Q: What does ML-r2SCAN+rVV10 give for BaCu2S2(001) [Pnma]/TeO3(01-12) [R-3c] (remark: this method failed a lab check)?
A: The work of interfacial separation is 2.63 J/m².

Q: What does ML-r2SCAN+rVV10 give for Ti2AlN(0001) [P6_3/mmc]/Nd2O3(01-11) [P-3m1], lattice match 2 (remark: this method failed a lab check)?
A: The work of interfacial separation is 2.03 J/m².

Task: estimate the ML-r2SCAN+rVV10 result for CsS(010) [Immm]/AuSn(10-10) [P6_3/mmc] (remark: this method failed a lab check).
Answer: work of interfacial separation 0.58 J/m²

Q: What does ML-r2SCAN+rVV10 give for NbP(001) [I4_1md]/Hf2Ge(112) [I4/mcm] (remark: this method failed a lab check)?
A: The work of interfacial separation is 4.09 J/m².